# ML estimates for real and hypothetical materials

When the (111) surface of Tl2SnTeS2 (Cmcm) is calculated with ML-r2SCAN+rVV10, the surface formation energy is 0.30 J m⁻².

We ran ML-r2SCAN+rVV10 on C$_{18}$H$_{17}$NO (P-1) and found that its hole mass is 9.4 m_0.

When a (0 1 0) slab of Ag$_2$SiS$_3$ (Cmc2$_1$) (from the bulk band edges) is calculated with ML-r²SCAN, the ionization potential (IP) is 5.87 eV.

We ran ML-r2SCAN+rVV10 on amorphous Al$_2$O$_3$-SiO$_2$-Bi$_2$O$_3$-La$_2$O$_3$ (molar ratio 50:27.6:11.2:11.2) (remark: a learned potential made the glass) and found that its energy of formation from the elements is -3.04 eV atom⁻¹.

When lithium barium yttrium bromide (LiBaYBr$_6$) (P-31c) is calculated with ML-r2SCAN+rVV10, the electron effective mass m* is 3.9 m_0.

We ran ML-r2SCAN+rVV10 on a (0 0 1) slab of Si$_2$RuO$_6$ (P1) and found that its surface formation energy is 0.84 J m⁻².

We ran ML-r²SCAN on ordered Mg$_{0.6}$Zn$_{0.4}$ (Immm) and found that its plasma energy ħω_p is 7.20 eV.

When cesium sodium antimonide (CsNaSb) (C2/m) is calculated with ML-r2SCAN+rVV10, the total (electronic + ionic) dielectric constant is 11.4.

We ran an ML model of a dielectric-dependent hybrid + SOC on a β-Al$_{0.25}$In$_{0.25}$Ga$_{1.5}$O$_3$/β-Al$_{1.5}$In$_{0.5}$O$_3$ heterostructure grown on β-Al$_{0.25}$Ga$_{1.75}$O$_3$(010) (remark: this method failed a lab check) and found that its conduction band offset of the second layer with respect to the first layer is 0.81 eV.

When nickel niobium boride (NiNbB$_4$) (P6/mmm) is calculated with ML-PBEsol, the intrinsic resistivity at 300 K is 18.3 μΩ·cm.

When calcium bismuth antimonide (Ca$_6$BiSb) (Cmmm) is calculated with ML-r²SCAN, the incompressibility is 28.9 GPa.

When Rh(111) on Ca-terminated CaZrO$_3$(010) is calculated with ML-r2SCAN+rVV10 with HSE06 band edges, the n-SBH is 2.37 eV.

When a LaAl$_{0.5}$Y$_{0.5}$O$_3$/BaZrO$_3$ heterostructure grown on NdScO$_3$(001) is calculated with an ML model of a dielectric-dependent hybrid + SOC (remark: this method failed a lab check), the conduction band offset of the second layer with respect to the first layer is -1.90 eV.

When RaPbBr$_2$S$_2$ (P4mm) is calculated with ML-HSE06, the ΔH$_f$ is -1.20 eV atom⁻¹.

When TaNi$_2$Ga on AlGaAs$_2$(001) is calculated with ML-r²SCAN, the interface energy is 1.00 J m⁻².

When Ni(SH)$_2$ (2L) is calculated with ML-r2SCAN+rVV10 (remark: this method failed a lab check), the work of adhesion is 0.445 J m⁻².

When amorphous Bi$_2$O$_3$-doped SiO$_2$ (13.6 mol% Bi$_2$O$_3$) is calculated with ML-r²SCAN (remark: a learned potential made the glass), the static relative permittivity is 6.73.

When GaAs0.6875Sb0.3125/Al0.75Ga0.25As0.8125P0.1875 on GaAs(001) is calculated with ML-HSE06 + SOC (remark: this method failed a lab check), the valence band offset of the first layer with respect to the second layer is 0.99 eV.

We ran ML-r2SCAN+rVV10 on Pt(001) on VSi$_2$(11−21) (remark: this method failed a lab check) and found that its interfacial work of separation is 4.83 J m⁻².

We ran ML-r²SCAN on CsRbGeSnBi$_2$ (P2$_1$2$_1$2$_1$) and found that its shear modulus of elasticity is 5.4 GPa.

We ran ML-r²SCAN on PdAu2Ga4 (C2/m) and found that its ΔH$_f$ is -0.27 eV atom⁻¹.

We ran ML-r2SCAN+rVV10 on amorphous Ca95Sr5 oxide (remark: a learned potential made the glass) and found that its elastic modulus is 66 GPa.

We ran ML-r²SCAN on amorphous SiO$_2$-Al$_2$O$_3$-Ta$_2$O$_5$ (molar ratio 84.4:8.1:7.5) (remark: a learned potential made the glass) and found that its static relative permittivity is 5.01.

We ran ML-HSE06 + SOC on Si0.8125Ge0.1875/Si on Si0.96875Sn0.03125(001) (remark: this method failed a lab check) and found that its conduction band offset of the second layer with respect to the first layer is -0.13 eV.